Surrogate-model predictions

orthorhombic YF3, Sn_i migration, +4 charge state | ML-HSE06 | migration barrier: 2.14 eV
polar orthorhombic HfO2, Y_i migration, +3 charge state | ML-estimated r2SCAN | migration barrier: 2.42 eV
Si2N2O [Cmc21], Cr migration by the interstitial mechanism, orthorhombic, charge 0 | ML-predicted r2SCAN | migration barrier: 0.29 eV
corundum Al2O3, V_O-mediated P_O diffusion, -1 charge state | surrogate HSE06 | migration barrier: 4.93 eV
tetragonal SnO, Br_i migration, +3 charge state | ML-predicted r2SCAN | migration barrier: 1.06 eV
ZnTe, S_i migration, +2 charge state | ML-predicted r2SCAN | migration barrier: 0.76 eV
rhombohedral LaAlO3, Pd_i migration, +1 charge state | ML-predicted r2SCAN | migration barrier: 1.77 eV
garnet Y3Al5O12, Sb_i migration, +5 charge state | ML-predicted r2SCAN | migration barrier: 2.02 eV